{"formula": "Na(110) on an Y2Si2O7(111) substrate", "xc": "ML-r2SCAN+rVV10 with HSE06 band edges", "n-type Schottky barrier height [eV]": 1.28}